Estimates, from a fitted model

For each compound: ML-estimated total thermal conductivity [W/(m K)]; ML-estimated θ_D [K]
lead(IV) iodide (PbI4) 0.45 97
Ba1 Dy2 Se4 1.3 220
KSm(WO4)2 2.6 320
Cd3As0.67P1.33 1.8 210
Bi2 Br6 Cl3 Cs3 0.22 130
Ca1 H2 S2 7.1 280
Mg1.2Tm0.001Mo0.799O4 3.2 410
LiY0.25Lu0.75F4 3.8 370
H4Zr 14 570
Co0.969Nb3S5.4Se0.6 3.1 350
Ho3 Ni3 Sb4 2.2 290
BiSCl0.11I0.89 (space group Pnma, orthorhombic) 0.66 140
Ni1 Sn1 Te1 (space group F-43m, cubic) 19 240
Cu2 Mn1 S4 Sr1 (space group I222, orthorhombic) 1.3 270
Bi2Ni 18 160
Pt1 Se6 Sn2 4.0 190
Ca1 O7 Pd1 Te2 2.9 370
BiP3 3.6 230
Ba1 Ga2 Se6 Si1 0.65 220
AgGa5Se8 1.6 230
As1 Cl1 K1 Nb1 O5 2.2 300
B11 Cl11 In2 Sr1 1.5 240
O1 Rb1 Sr1 12 150
EuLi0.92Mn0.08Sb 1.8 220
Cr1 S3 Sn1 1.5 270
Sc3Bi5Se12 1.0 200
Ag1 I2 Rb1 0.33 110
Bi2 Pd1 Y6 2.7 200
Br1 H2 O2 Tb1 1.6 310
RbAu3Se1.92Te0.08 0.59 100
MoSeO5 2.2 300
PrSc0.2375Ta0.7125Sb 5.2 220